crystal  space group  system  method  remark  result
AuSn on Ge(111)  -  -  ML-r²SCAN  -  γ_int 0.5 J m⁻²
Li2Mg2NiH6  Pnma  H vacancy  ML-HSE06  further charges may be stable  E(+1/0) - E_VBM 0.8 eV
CoSrSbO₅  C2/c  -  ML-r2SCAN+U  -  effective mass of a hole (m*_h) 4 m_e
NaF(001)–Cu(001) interface  -  -  ML-r2SCAN+rVV10 with HSE06 band edges  -  E_c − E_F at the interface 4.0 eV
ScNi₂(100)/TiPtGe(110) stack  -  -  ML-r2SCAN+rVV10 with HSE06 band edges  this method failed a lab check  E_c − E_F at the interface 1.0 eV
Mn₂HF₃  P2₁/m  -  ML-r2SCAN+U and HSE06  -  electronic contribution to the dielectric constant 2.6
BiSiTe3  R-3  Sb on Te's site  ML-r2SCAN+rVV10 with HSE06 band edges  further charges may be stable  E(+1/0) - E_VBM 0.0 eV
Sc₂FeCuO₅  Pna2₁  -  ML-r2SCAN+U  -  electron effective mass m* 18 m_e
Cs₂PoOF₄  Cmcm  -  ML-r2SCAN+rVV10  -  E_f -2.5 eV atom⁻¹
(112) GaRhWP surface  Pmm2  -  ML-r²SCAN  -  specific surface energy 1.6 J m⁻²
Sr7MgO8  P4/mmm  -  ML-HSE06  -  estimated band gap 4.4 eV
(001) MoCaO₃ surface  P2₁/c  from the bulk band edges  ML-HSE06  -  ionisation energy 4.3 eV
Sc₄Sb₃Te  P6₃/mmc  -  ML-HSE06  -  estimated band gap 0.0 eV
ZrMgS₃  Pnma  -  ML-r²SCAN  -  ε_s 27
KNaSe  P4/nmm  -  ML-r2SCAN+rVV10  -  electron effective mass m* 0.27 m_e
Fm-3m Ag(110) on F-43m TiNiSn(110)  -  -  ML-r2SCAN+rVV10  this method failed a lab check  work of separation per unit area 2.3 J m⁻²